Calculated results with some random noise added

| Formula | Space group | System | Method | Remark | Result |
|---|---|---|---|---|---|
| hafnon, HfSiO4 | - | first-neighbour pair formed by a single F atom replacing O and the B-on-Si substitution | approximate HSE06 | - | distance of the 0/-2 level below the conduction band 0.2 eV |
| zinc-blende InP | - | complex of Cd substituting for In and Mg at an In site | approximate HSE06 | the host may rearrange around Cd_In–Mg_In(0) | binding energy, neutral complex from neutral partners 0.82 eV |
| HfZrO4 | Pc | Y_Hf substitution beside aluminum on the zirconium site, an ordered alloy | approximate HSE06 | the host may rearrange around Al_Zr–Y_Hf(+1); the host may rearrange around Al_Zr(+1) | energy lowering upon pairing, Al_Zr(+1) + Y_Hf(0) → Al_Zr–Y_Hf(+1) 1.57 eV |
| garnet Y3Al5O12 | - | Ti interstitial in the +4 charge state | approximate r2SCAN | In r2SCAN a form with the displaced host atom further from the guest, or the host further rearranged, lies up to 0.2 eV below the lowest compact form | hopping barrier for long-range diffusion (in all three dimensions) 1.44 eV |
| monoclinic HfO2 | - | Mg_Hf-Mg_Hf complex | approximate HSE06 | the host may rearrange around Mg_Hf–Mg_Hf(-1) | ε(-1/-2) referenced to the valence band edge 1.15 eV |
| bixbyite In2O3 | - | W on In's site next to Zr on In's site | approximate HSE06 | - | binding energy evaluated at the conduction band's bottom -0.49 eV |
| wurtzite GaN | - | complex of a single Li atom replacing Ga and the Li_Ga substitutional defect at nearest-neighbour separation | approximate HSE06 | the host may rearrange around Li_Ga–Li_Ga(0) | binding energy of the complex formed via Li_Ga(0) + Li_Ga(0) → Li_Ga–Li_Ga(0) 1.99 eV |
| bixbyite Sc2O3 | - | Mn atom at an interstitial site carrying total charge +2, unpaired electrons: 5 | approximate r2SCAN | - | migration barrier (in all three dimensions) 1.13 eV |